Surrogate-model predictions

Formula	Theory	Remark	Work of separation [J m⁻²]
Cd(0001) on Sr-ended SrHfO3(010) (orthorhombic perovskite structure)	ML-r2SCAN+rVV10	this method failed a lab check: a work of adhesion's change between two substrates	0.7
Cs2TeCl6 (110) [Fm-3m] with an YGa2 (0001) [P6/mmm] overlayer	ML-r2SCAN+rVV10	this method failed a lab check: work of separation	2.67
TaB (001) [Cmcm] with a TaS3 (10-1) [P21/m] overlayer	ML-r2SCAN+rVV10	-	1.7
InGaAs2 (100) [P-4m2] [zincblende (110)] with a BaZnO2 (01-12) [P3121] overlayer	ML-r2SCAN+rVV10	-	1.18
SrGa4O7 (100) [C2/c] with a Pt3Si (110) [C2/m] overlayer	ML-r2SCAN+rVV10	this method failed a lab check: work of separation	2.27
BaZnO2 (01-12) [P3121] with an Ag2F (10-10) [P-3m1] overlayer	ML-r2SCAN+rVV10	this method failed a lab check: work of separation	1.42
In (101) [I4/mmm] with an YNi2 (111) [Fd-3m] overlayer	ML-r2SCAN+rVV10	-	2.84
ZrGe2 (001) [Cmcm] with an ErAs (100) [Fm-3m] overlayer	ML-r2SCAN+rVV10	-	1.29